# Approximate values from a learned model (not calculations)

We ran ML-HSE06 on amorphous 62SiO2-17Al2O3-21.1TiO2 (mol%) (remark: a learned potential made the glass) and found that its estimated gap with tail states is 4.46 eV.
When a-Si0.88Ta0.07Sc0.05O1.269N0.494 is calculated with ML-r2SCAN (remark: a learned potential made the glass), the estimated gap with tail states is 2.83 eV.
We ran ML-r2SCAN on amorphous 43.9Al2O3-31.7SiO2-24.5SrO (mol%) (remark: a learned potential made the glass) and found that its estimated gap with tail states is 4.22 eV.
We ran ML-HSE06 on a-Ga6Ge9As17Te37Se31 (remark: a learned potential made the glass) and found that its estimated band gap E_g excluding band-tail states is 1.63 eV.
When a-Ga5Ge31Sb28Te36 is calculated with ML-HSE06 (remark: a learned potential made the glass), the estimated band gap E_g excluding band-tail states is 1.23 eV.
We ran ML-HSE06 on a-Ga13Ge6S81 (remark: a learned potential made the glass) and found that its estimated band gap E_g excluding band-tail states is 2.52 eV.
When amorphous Se82Y18 oxide is calculated with ML-HSE06 (remark: a learned potential made the glass), the estimated gap with tail states is 4.41 eV.
We ran ML-HSE06 on a-Ge6Si4As15Te75 (remark: a learned potential made the glass) and found that its estimated band gap E_g excluding band-tail states is 1.29 eV.